Neural-network predictions for known or invented materials:

ML-r²SCAN run on Sr3AgSn2 (No. 148) finished: shear modulus = 16.2 GPa
ML-r2SCAN with HSE06's shift run on melt-quenched amorphous BaTeSe (atomic ratio Ba:Te:Se = 57:5:38) (remark: a learned potential made the glass; this method failed a lab check) finished: predicted E_Tauc = 2.38 eV
ML-r²SCAN run on orthorhombic Rb2MoO4 (No. 62), (100) surface finished: ionization energy = 5.75 eV
ML-r2SCAN and r2SCAN+rVV10 run on Ca4As2O (No. 107) finished: ε∞ = 6.88
ML-r2SCAN+U run on InSnMoO6 (R-3c) finished: shear modulus = 91 GPa
ML-r²SCAN run on Ta (Im-3m), dilute W solute finished: impurity solution energy relative to its pure element = -0.17 eV
ML-r2SCAN, quasi-harmonic to first order run on Sc9Ti3O2 (P-3m1) finished: r2SCAN-calculated average linear thermal expansivity at room temperature = 10.1 ppm/°C
ML-r²SCAN run on Co2Si on CdZnTe2(001) finished: interface energy E_int = 1.60 J/m^2